Machine-learning estimates for materials that may not exist

ML-r2SCAN with hybrid band edges run on Al2O3/WS2 monolayer interface (remark: a learned potential made the glass; this method failed a lab check) finished: electron barrier = 1.79 eV
ML-r2SCAN+rVV10 run on amorphous Sb62Mg38 oxynitride with 18% N (remark: a learned potential made the glass) finished: formation energy = -1.78 eV/atom
ML-DFT (r2SCAN) run on Co7FeMgSrYZn in No. 99 finished: plasma frequency = 3.59 eV
ML-r2SCAN+rVV10 run on amorphous Zr–Hf–Ca–O (15.2 at.% Zr, 14.1 at.% Hf, 6 at.% Ca and 64.7 at.% O) (remark: a learned potential made the glass) finished: formation energy = -3.67 eV/atom
ML-r2SCAN with HSE06 band edges run on LaS/CdTe(001) Schottky contact (remark: this method failed a lab check) finished: electron barrier = 0.21 eV
an ML model of an optimally tuned hybrid with spin-orbit coupling run on AsLaSe3 in No. 8 finished: predicted band gap = 1.29 eV
ML-r2SCAN+rVV10 run on HgMg10S4Te21Zn14 in No. 3 finished: mean lattice thermal conductivity with one isotope of each element at 300 K by the Boltzmann equation in r2SCAN = 3.4 W/(m K)
ML-DFT (r2SCAN) run on Y3Ir2PdSi3 in P-62m finished: bulk modulus = 140 GPa